Surrogate-model predictions

When P-62m TaN(10-10) grown on P4bm Ba2TiSi2O8(100) is calculated with surrogate r2SCAN+rVV10 (remark: this method failed a lab check: work of separation), the work per unit area to separate the interface into two free surfaces is 1.9 J/m^2.